Rough figures, taken from calculations and perturbed at random.

Approximate HSE06 hybrid DFT puts the migration barrier (in all three dimensions) for S hopping between interstitial positions in ZnO (q = 0) at 1.06 eV.
In this work, the upper bound on the migration barrier (in all three dimensions) for Zr migration by the interstitial mechanism in GeO2 (P3121, α-quartz, charge +2) (remark: At the highest saddle the closed shell isn't the lowest electronic state) at the approximate r2SCAN meta-GGA level is 2.9 eV.
The approximate r2SCAN+rVV10 with HSE06 band edges value of the conduction offset (film less substrate) for P-3m1 Ge2Sb2Te5(0001) on P63/m Si3N4(10-10) is -3.2 eV.
The approximate HSE06 hybrid DFT prediction for the binding energy (positive if they attract) (between neutral defects) of the Ge(Al)-Zr(Al) complex in AlN is about 1.9 eV.
Our approximate HSE06 hybrid DFT estimate of the migration barrier (in all three dimensions) for vacancy-assisted diffusion of substitutional B on Ga sites in GaN (q = -3) is 1.51 eV.
For a Σ3 (110) twist boundary in molybdenum with sulfur replacing the host atom at the large-volume site, the segregation energy per defect at the approximate r2SCAN meta-GGA level of theory is -1.1 eV.
The predicted binding energy (positive if they attract) (between neutral defects) for the B(Ga)-F(N) complex in GaN, using approximate HSE06 hybrid DFT, is about 1.3 eV.
As for the Sn(Ga)-Nᵢ complex in GaN, the binding energy (positive if they attract) (Fermi level at the conduction band's bottom) with approximate HSE06 hybrid DFT comes out at about 0.4 eV.
